Estimates for ideal, clean interfaces

1. Cd(101̄0)/RuSb₂(010) stack: ML-predicted r2SCAN+rVV10 (remark: this method failed a lab check: work of separation) work of separation W_sep 1.24 J/m²